Rough figures, taken from calculations and perturbed at random.

For the hole barrier for a L12 HfIr3 (111)/trigonal SrSb2O6 (11-20) stack (remark: this method failed a lab check: a barrier's change between two metals on one substrate), the approximate r²SCAN+rVV10 with HSE06 band edges value is 4.44 eV.
System: the sulfur atom replacing silicon at film site 1, with 2 titanium and 4 silicon neighbours, in wide sample 2 of an amorphous Ti0.50Si0.50 contact to silicon; functional: approximate HSE06 + spin-orbit coupling; shift of the electron barrier: about 0.00 eV.
The approximate HSE06 binding energy (positive if they attract) (Fermi level at mid-gap) for an oxygen atom occupying a phosphorus lattice site adjacent to a beryllium atom occupying an indium lattice site in zincblende indium phosphide (F-43m) is about 0.98 eV.
With exchange and correlation described by approximate r2SCAN, the segregation energy at the deepest site for Au-doped W at 450 K is -2.1 eV.
For a system consisting of W (110) on ZnO (10−10) (wurtzite type), the approximate r²SCAN+rVV10 with HSE06 band edges electron barrier is about -0.52 eV.
When As migration by the interstitial mechanism in Ge (Fd-3m, diamond-cubic, charge +1) is treated with approximate r2SCAN, the migration barrier (in all three dimensions) is 0.47 eV.
Result for the Sb-doped a-Ti0.50Si0.50/Si contact (sample 1, dopant on Si site 1 in plane 2, with 4 Si neighbors), approximate HSE06 + spin-orbit coupling level, shift of the electron barrier: 0.01 eV.
In the approximate r2SCAN description of vacancy-assisted diffusion of substitutional chlorine on oxygen sites in rhombohedral lithium tantalate (R3c, +3 charge state) (remark: The guest and the vacancy have formal charges of one sign, so they may repel, and be kept together only by the definition), the upper bound on the migration barrier (in all three dimensions) is 1.20 eV.
When an oxygen-site vacancy adjacent to a carbon atom occupying an oxygen lattice site in beta-gallium(III) oxide (C2/m) is treated with approximate HSE06, the transition level above valence band (+2/0) is 3.0 eV.
